Approximate values: calculated results with some random noise added.

For a-Ti$_{0.33}$Si$_{0.67}$/Si interface model 3 with As_Si in plane 4 (site 1, 4 Si in the first shell), the approximate r2SCAN (Ansatz, on VASP's structure, k points: 4) segregation energy relative to the bulk is about -0.39 eV.
The approximate r2SCAN (VASP, relaxed) functional places the segregation energy relative to the bulk for Ga for Si in plane 2 (site 1, with 4 Si as neighbours) at a contact of amorphous Zr0.50Si0.50 on Si, sample 1 at -0.83 eV.
The table lists the approximate r2SCAN (VASP, relaxed) segregation energy relative to the bulk for Sn_Si in the film at the a-Ti$_{0.33}$Si$_{0.67}$/Si interface (sample 3, site 1, neighbors: 4 Si) as -0.3 eV.
The approximate r2SCAN (VASP, relaxed) prediction for the segregation energy relative to the bulk of the Si/amorphous Ti$_{0.62}$Si$_{0.38}$ interface (sample 1) with Al in place of Si at site 3 of layer 2 (neighboring atoms: 1 Ti and 4 Si) is -0.89 eV.
The approximate r2SCAN (VASP, relaxed) prediction for the segregation energy relative to the bulk of Sn for Si in the film (site 1, with 4 Si as neighbours) at a contact of amorphous Ti0.33Si0.67 on Si, sample 3 is -0.66 eV.
Using approximate r2SCAN (VASP, relaxed), we find that the segregation energy relative to the bulk for the Si/amorphous Ti$_{0.50}$Si$_{0.50}$ interface (sample 1) with Sb in place of Si at site 4 of layer 3 (neighboring atoms: 1 Ti and 4 Si) is about -0.81 eV.
